Note: every value here is a machine-learned estimate of the named method's result; none was calculated or measured. Some random noise has been added.

The ML-estimated r2SCAN+rVV10 data give the work of separation (relaxed separated slabs minus the joined interface, per unit area, with the impurity on its preferred side) for Al(111) on tetragonal zirconia-type HfO2(101) with 0.43 ML of O where the two meet (remark: this method failed a lab check: a work of adhesion's change between two substrates) as 1.81 J/m2.
For Ru at an interstitial site paired with the Li interstitial at nearest-neighbour distance in Ge, the binding energy (cost of moving the two defects far apart, all species neutral) expected from ML-estimated HSE06 is 1.07 eV.
ML-estimated r2SCAN | one Nb atom in an interstitial position in the interfacial region of Mo (bcc)/Si(110) (remark: an idealized interface) | dopant segregation energy (positive if the dopant prefers the semiconductor interior to every interface site) | -2.85 eV
Here the vacancy-dopant cluster binding energy (amount by which the neutral cluster lies below all its isolated neutral parts) for a vacancy with one P and two C on neighbouring lattice sites in germanium is given by ML-estimated HSE06 as 1.50 eV.
Evaluating the binding energy (energy released when two neutral defects form a neutral pair) for one Cu atom in place of a host Si atom and a single Nb atom replacing Si side by side in ZrSiO4 (I41/amd) with ML-estimated HSE06 gives about 4.9 eV.
At the ML-estimated HSE06 level, the complex binding energy (sum of the two neutral formation energies minus that of the neutral pair) for the nearest-neighbour configuration of a single N interstitial and one Co atom in place of a host Zr atom in monoclinic ZrO2 is 2.2 eV.
This section concerns the nearest-neighbour configuration of the B_Ti substitutional defect and the Cl-on-O substitution in anatase TiO2, whose binding energy (drop in energy from two distant neutral defects to one neutral pair) in ML-estimated HSE06 is 4.57 eV.
As for the complex formed when an extra Mn atom between lattice sites joins a vacancy decorated with four S on adjacent substitutional sites in Si (Fd-3m), the interstitial trapping energy (energy before capture minus energy after, neutral charge states throughout) with ML-estimated HSE06 comes out at 0.6 eV.
According to ML-estimated HSE06, the neutral-state binding energy for a complex of the W interstitial and one Nb atom in place of a host Si atom at nearest-neighbour separation in SiC (F-43m) equals 1.5 eV.
The incremental interstitial binding energy that ML-estimated HSE06 assigns to a single Mn interstitial held at a single NV defect in silicon (remark: all defects neutral) is 2.9 eV.
Turning to a single Na interstitial added to a monovacancy with three N substituted in its first shell in germanium, the ML-estimated HSE06 interstitial binding energy (relative to the existing neutral cluster and a distant neutral interstitial, positive if bound) amounts to 3.5 eV.
The short answer is that the ML-estimated HSE06 pair dissociation energy (energy needed to split the neutral pair into isolated neutral defects) for Bi at a site normally held by Si in the first coordination shell of the Pd interstitial in SiGe, ordered as zinc blende (the real alloy is random) is 0.9 eV.
The segregation energy per dopant atom that ML-estimated r2SCAN assigns to an extra Cl atom between lattice sites at the interface between ScAl3 and Si(110) (remark: an idealized interface) is -3.61 eV.
For the Ti_i defect at the interface of K on Si(001) (remark: an idealized interface), the segregation energy (minimum dopant energy over interface sites minus its energy within the semiconductor) at the ML-estimated r2SCAN level of theory is -0.13 eV.
The ML-estimated HSE06 result for the pair stabilization energy (energy saved by combining two neutral defects into a neutral complex) of Re occupying one Si site as a nearest neighbour of the Ni-on-Si substitution in silicon is about 0.6 eV.
System: amorphous La0.6Sc0.4O1.5 on SiGe(001) with a substitutional Bi atom at the interface (remark: an idealized interface; a learned potential made the glass); functional: ML-estimated r2SCAN; segregation energy (dopant energy at the best interface site minus that inside the semiconductor): -0.31 eV.
This section concerns Ga substituting for Ge at the junction of amorphous TiO2 and Ge(001) (remark: an idealized interface; a learned potential made the glass), whose segregation energy per atom (most stable interface position minus a position inside the semiconductor) in ML-estimated r2SCAN is about -0.46 eV.
For a system consisting of Sc substituting for Si and Cu substituting for Si on neighbouring sites in SiGe (F-43m), the ML-estimated HSE06 neutral-pair binding energy is 0.70 eV.
